## amorphous Ti46Au26Al15Zr13 oxide
ML-r2SCAN with HSE06's shift results
remark: a learned potential made the glass; this method failed a lab check
predicted Tauc band gap: 3.76 eV

## cubic SrTiO₃(110) on top of tetragonal CaMoO₄(001)
ML-r2SCAN+rVV10 with HSE06 band edges results
VBM of SrTiO₃ relative to CaMoO₄: 1.30 eV

## InAsSb (12.5% Sb)–InGaSb (25% In) heterointerface on GaSb(001)
ML-HSE06+SOC results
remark: this method failed a lab check
VBM of InAs₀.₈₇₅Sb₀.₁₂₅ relative to In₀.₂₅Ga₀.₇₅Sb: -0.53 eV

## tetragonal MgAl₂SiN₄ [I-42m, #121], Li_Mg, in the growth that favours it most
ML-r2SCAN with HSE06 band edges results
remark: further charges may be stable
formation energy with the Fermi level at midgap: 1.15 eV